crystal & functional & remark & unrelaxed work of separation [J/m2] \\
\hline
crystalline WYN2/ZrO2 interface & ML-DFT (r2SCAN) & a learned potential made the glass & 2.63 \\
SrIr3/Al2O3 interface & ML-DFT (r2SCAN) & a learned potential made the glass & 1.73 \\
crystalline Ta3ZrN4/HfSiO4 interface, with 2 interfacial O atoms per nm² & ML-DFT (r2SCAN) & a learned potential made the glass & 1.17 \\
crystalline Ta3MoN4 on amorphous ZrO2 with 7 O/nm² between them & ML-DFT (r2SCAN) & a learned potential made the glass & 4.35 \\
WN/SiO2 interface & ML-DFT (r2SCAN) & a learned potential made the glass & 1.02 \\
crystalline PtW on amorphous Al2O3 & ML-DFT (r2SCAN) & a learned potential made the glass & 2.37 \\
crystalline SZrN2 on amorphous HfO2 with 7 O/nm² between them & ML-DFT (r2SCAN) & a learned potential made the glass & 3.46 \\
largely disordered Hf3Ni/HfSiO4 interface, with 2 interfacial O atoms per nm² & ML-DFT (r2SCAN) & a learned potential made the glass & 3.09 \\
In/Al2O3 interface, with 7 interfacial O atoms per nm² & ML-DFT (r2SCAN) & a learned potential made the glass & 2.60 \\
crystalline Ba3Sc/Al2O3 interface, with 4.5 interfacial O atoms per nm² & ML-DFT (r2SCAN) & a learned potential made the glass & 2.60 \\
crystalline MnTaN2 on amorphous ZrO2 & ML-DFT (r2SCAN) & a learned potential made the glass & 2.40 \\
Al3Co/Al2O3 interface, with 7 interfacial O atoms per nm² & ML-DFT (r2SCAN) & a learned potential made the glass & 2.56 \\